Rough figures, taken from calculations and perturbed at random

Task: estimate the approximate HSE06 result for B on Si's site next to interstitial C in 4H-SiC (P63mc).
Answer: binding energy of the complex formed via B_Si(-1) + C_i(0) → B_Si–C_i(-1) 2.22 eV

Q: What does approximate HSE06 give for Ca at a site normally held by Al immediately neighbouring an empty Al lattice site in alpha-Al2O3 (R-3c) (remark: Ca_Al–v_Al(-4) may not be converged; Ca_Al–v_Al can rearrange into a lower defect; v_Al can rearrange into a lower defect)?
A: The pair binding energy for a Fermi level at the conduction band's bottom is -0.64 eV.

Q: What does approximate HSE06 give for one In atom in place of a host Hf atom as a nearest neighbour of a single Zr atom replacing Hf in monoclinic HfO2?
A: The complex binding energy, In_Hf(0) + Zr_Hf(0) → In_Hf–Zr_Hf(0) is -0.06 eV.

Q: What does approximate HSE06 give for the first-neighbour pair formed by Mg occupying one Zr site and substitutional Ca on the Zr site in monoclinic ZrO2?
A: The binding energy (positive if they attract) (Ca_Zr(-2) + Mg_Zr(-2) → Ca_Zr–Mg_Zr(-4)) is -0.47 eV.